Estimated by a model fitted to DFT

GaAs, vacancy-mediated Cl diffusion on the As sublattice, q=-1 / ML-estimated r²SCAN / migration barrier: 2.78 eV
HfO2 [Pca21], C on O's site next to interstitial K / estimated HSE / pairing energy (energy cost of separating the pair) for (C_{O}-K_{i})^{•••••••} from C_{O}^{••••••} + K_{i}^{•}: -0.98 eV
monoclinic ZrO2 [P21/c], Nb on Zr's site next to interstitial Li / estimated HSE / pairing energy (energy cost of separating the pair) for (Nb_{Zr}-Li_{i})^{•} from Nb_{Zr}^{×} + Li_{i}^{•}: 0.17 eV
beta-SiC, Te on the C site paired with Cl on the C site / ML-predicted HSE / pairing energy (energy cost of separating the pair) for (Cl_{C}-Te_{C})^{••} from Cl_{C}^{•} + Te_{C}^{••} + e⁻: -0.3 eV
ZnGaInO4 [P2/m, #10], In-site vacancy paired with La on the In site, ordered alloy / estimated HSE / pairing energy (energy cost of separating the pair) for neutral pair from neutral constituents: 0.57 eV
GaN, Be interstitial paired with a Ga-site vacancy / ML-predicted HSE / pairing energy (energy cost of separating the pair) for neutral pair from neutral constituents: 7.86 eV
InP, W on the In site paired with Si on the In site / ML-HSE / pairing energy (energy cost of separating the pair) for neutral pair from neutral constituents: 0.06 eV
anatase TiO2, Si on the Ti site paired with As on the Ti site / ML-HSE (remark: shallow levels aren't counted) / (+2/+1) level relative to the valence band maximum: 0.61 eV
AlN, H interstitial paired with Se on the N site / ML-estimated HSE (remark: shallow levels aren't counted) / (+2/0) level relative to the valence band maximum: 2.61 eV
bromellite (BeO), Nb on the Be site paired with C on the Be site / estimated HSE / pairing energy (energy cost of separating the pair) for (C_{Be}-Nb_{Be})^{•} from C_{Be}^{×} + Nb_{Be}^{•}: 1.4 eV
rutile SnO2 [P42/mnm], Ta on Sn's site next to interstitial Na / ML-HSE / pairing energy (energy cost of separating the pair) for (Ta_{Sn}-Na_{i})^{••} from Ta_{Sn}^{•} + Na_{i}^{•}: -0.28 eV
cubic Y2O3 [Ia-3], C on Y's site next to Ga on Y's site / ML-HSE (remark: shallow levels aren't counted) / (+1/−1) level's depth below the conduction band minimum: 1.61 eV